# Approximate values from a learned model for real and hypothetical materials (not first-principles results)

Formula & Symmetry & Functional & Result \\
\hline
GeTiO4 & P-1 & ML-DFT (r2SCAN) & strongest infrared line 476 cm-1 \\
K2TaF7 & C2/c & ML-DFT (r2SCAN) & estimated least direct gap slope with log volume -0.13 eV \\